formula	symmetry	functional	width of the hyperbolic region [eV]
ZnCo8Nb3	R3m, No. 160	ML-r²SCAN	0.00
ScRh3Sn2	P-3m1	ML-r²SCAN	0.00